Machine-learning estimates, not calculations

w-AlN, Fe on Al's site next to interstitial Li by ML-HSE06 -> reaction energy gain for Fe_Al(-1) + Li_i(+1) → Fe_Al–Li_i(0) 1.08 eV
diamond cubic Si in Fd-3m, N interstitial in the first coordination shell of one Fe atom in an interstitial position by ML-predicted HSE06 (remark: shallow levels aren't counted) -> +1/0 transition level relative to the CBM (downward) 0.59 eV
m-ZrO2, C at an interstitial site next to a single Zr interstitial by ML-predicted HSE06 -> E_B (neutral) 4.18 eV
wurtzite GaN in P63mc, manganese on the gallium site paired with a molybdenum atom occupying a gallium site by ML-HSE06 (remark: shallow levels aren't counted) -> energy of the 0/-1 transition above the valence band top 2.85 eV